formula; theory; energy per unit interface area [J/m²]
interface between ScNi2 and zinc oxide (0001); ML-r²SCAN; -3.4